Estimated by a model fitted to DFT

film of BaO₂ (001) on Cu₃NbS₄ (110) by estimated r2SCAN+rVV10 => ideal work of separation 0.6 J m-2
film of NdTe (100) on HfGeO₄ (001) by estimated r2SCAN+rVV10 (remark: this method failed a lab check: work of separation) => ideal work of separation 1.2 J m-2
I-42d SiO2(110) on R-3m CuGaO2(01-12) by estimated r2SCAN+rVV10 => ideal work of separation 1.2 J m-2
CuAu (101) bonded to YB₂ (10−11) by estimated r2SCAN+rVV10 (remark: this method has passed no lab check, and failed one on pairs that react) => ideal work of separation 2.8 J m-2
film of FeNi (101) on TiH₂ (101) by estimated r2SCAN+rVV10 => ideal work of separation 3.1 J m-2
film of NiSi₂ (111) on CdBr₂ (0001) [4H polytype] by estimated r2SCAN+rVV10 (remark: this method failed a lab check: work of separation) => ideal work of separation 0.3 J m-2
Pt3Sn(111) on SrF2(110) (fluorite structure) by estimated r2SCAN+rVV10 (remark: this method failed a lab check: a work of adhesion's change between two substrates) => ideal work of separation 0.5 J m-2
film of Dy (10-10) on TiRu (111) by estimated r2SCAN+rVV10 => ideal work of separation 3.7 J m-2